These calculated values have been blurred a little, so none is exact

According to approximate hybrid DFT (HSE06), the complex formed by a substitutional Ba impurity at the Hf site and a substitutional Ti impurity at the Hf site in monoclinic HfO2 [P21/c, No. 14] has an E_b for Ba(Hf)⁻² + Ti(Hf)⁻¹ ⇌ (Ba(Hf)–Ti(Hf))⁻³ (positive = bound) of 0.06 eV.